Ca2CuHg2In2S8 (Cm), (001) face by ML-r2SCAN+rVV10 → surface energy per unit area 0.5 J m-2
EuNbTe3 (Imma), (011) surface by ML-DFT (r2SCAN) → surface energy per unit area 0.3 J m-2
Ni2SnS3 (Cc), (110) surface by ML-DFT (r2SCAN) → surface energy per unit area 0.4 J m-2
B2NbNi4 (Cmmm), (010) face by ML-DFT (r2SCAN) → surface energy per unit area 2.7 J m-2